Machine-learning estimates, not calculations

[ML-estimated r²SCAN+rVV10] R-3m PtCoO2(11-20) on Cmc21 Ag2GeS3(100) (remark: this method failed a lab check: work of separation): separation work = 1.08 J m-2
[ML-estimated r²SCAN+rVV10] I4/mcm CoSn2(110) on R-3m RbLuS2(10-14) (remark: this method failed a lab check: work of separation): separation work = 0.61 J m-2
[ML-estimated r²SCAN+rVV10] Ti(0001) (P6₃/mmc)/Sn(110) (I4₁/amd) junction: separation work = 2.87 J m-2
[ML-estimated r²SCAN+rVV10] La(001)/anti-CdI2-structured Ta₂C(01−11) (remark: this method has passed no lab check, and failed one on pairs that react): ideal work of separation (W_sep) = 2.55 J m-2
[ML-estimated r²SCAN+rVV10] GeTe(11-20) (R3m)/SiC(100) (F-43m) junction: separation work = 3 J m-2
[ML-estimated r²SCAN+rVV10] Pd₂Si(10-10) (P-62m)/RbAlF₄(100) (P4/mbm) junction (remark: this method failed a lab check: work of separation): separation work = 0.4 J m-2
[ML-estimated r²SCAN+rVV10] Rh(100) (Fm-3m)/Ti₄O₅(001) (I4/m) junction: separation work = 3.85 J m-2
[ML-estimated r²SCAN+rVV10] Rh(111) (Fm-3m)/GdAlO₃(110) (Pnma) junction (remark: this method failed a lab check: work of separation): separation work = 1.5 J m-2
[ML-estimated r²SCAN+rVV10] P6/mmm MgB2(10-10) on Pmmn RuB2(100): separation work = 3.65 J m-2
[ML-estimated r²SCAN+rVV10] Os(0001) (P6₃/mmc)/BaCu₂O₂(001) (I4₁/amd) junction (remark: this method failed a lab check: work of separation): separation work = 1.55 J m-2
[ML-estimated r²SCAN+rVV10] P63/mmc V2AlC(0001) on I41/amd Sn(101): separation work = 3.29 J m-2
[ML-estimated r²SCAN+rVV10] Fm-3m ZrC(100) on Immm Nb3B4(001): separation work = 3.3 J m-2
[ML-estimated r²SCAN+rVV10] WSi₂(101) (I4/mmm)/MgB₄(001) (Pnma) junction (remark: this method failed a lab check: work of separation): separation work = 3.01 J m-2
[ML-estimated r²SCAN+rVV10] MoGe₂(100) (Pnma)/KPrS₂(10-14) (R-3m) junction (remark: this method failed a lab check: work of separation): separation work = 0.78 J m-2
[ML-estimated r²SCAN+rVV10] Cr₂AlC(0001) (P6₃/mmc)/ScPd₃(111) (Pm-3m) junction: separation work = 4.56 J m-2
[ML-estimated r²SCAN+rVV10] Ir₃Ge₇(100) (Im-3m)/Cu₂SnTe₃(010) (Imm2) junction: separation work = 1.02 J m-2
[ML-estimated r²SCAN+rVV10] Ag₂F(01-11) (P-3m1)/TiC(100) (Fm-3m) junction: separation work = 1.78 J m-2
[ML-estimated r²SCAN+rVV10] Fm-3m ZrB12(110) on Pbca HfO2(010) (remark: this method failed a lab check: work of separation): separation work = 2.74 J m-2
[ML-estimated r²SCAN+rVV10] P-31m Ta2N(10-10) on Fd-3m ZrW2(110): separation work = 4.79 J m-2
[ML-estimated r²SCAN+rVV10] LaRh₂(111) (Fd-3m)/YPt₂(111) (Fd-3m) junction: separation work = 3.91 J m-2
[ML-estimated r²SCAN+rVV10] Fm-3m Ag(100) on Pm-3m ScPt3(111): separation work = 2.77 J m-2
[ML-estimated r²SCAN+rVV10] P63/mmc Mg3BN3(10-10) on I-42d CuAlSe2(101): separation work = 1.13 J m-2
[ML-estimated r²SCAN+rVV10] Pm-3n Nb3Au(110) on Pnma ZrGe(010): separation work = 4.22 J m-2
[ML-estimated r²SCAN+rVV10] Co₂FeAl(100) (Fm-3m)/PaOBr₃(10-1) (C2/m) junction (remark: this method failed a lab check: work of separation): separation work = 0.9 J m-2
[ML-estimated r²SCAN+rVV10] I4/m Ga2Te5(121) on Fm-3m MgO(100): separation work = 0.46 J m-2
[ML-estimated r²SCAN+rVV10] HfW₂(110) (Fd-3m)/CsO(010) (Immm) junction (remark: this method failed a lab check: work of separation): separation work = 2.15 J m-2
[ML-estimated r²SCAN+rVV10] P6/mmm ThNi2(10-10) on P6/mmm NbB2(10-11): separation work = 4.28 J m-2
[ML-estimated r²SCAN+rVV10] Sr₂NBr(10-14) (R-3m)/CdS(110) (F-43m) junction: separation work = 0.89 J m-2
[ML-estimated r²SCAN+rVV10] Mo(110) on PtCoO2(01−12) (delafossite structure) (remark: this method has passed no lab check, and failed one on pairs that react): ideal work of separation (W_sep) = 3.93 J m-2
[ML-estimated r²SCAN+rVV10] RuB₂(100) (Pmmn)/YSi(001) (Cmcm) junction: separation work = 2.54 J m-2
[ML-estimated r²SCAN+rVV10] In(101) (I4/mmm)/KCl(100) (Fm-3m) junction (remark: this method failed a lab check: work of separation): separation work = 0.24 J m-2
[ML-estimated r²SCAN+rVV10] Zr₅Te₆(11-20) (P-3m1)/TaMoN(001) (P4/nmm) junction: separation work = 1.58 J m-2